Compound; Method; Unrelaxed interfacial cleavage energy [J/m²]
monolayer MoSe2 on Nb(110); ML-r2SCAN+rVV10; 1.70